Surrogate-model predictions

full-Heusler Co2MnAl(100) covered by tetragonal Fe2B(001) by ML-r2SCAN+rVV10 => work of separation W_sep 4.79 J/m²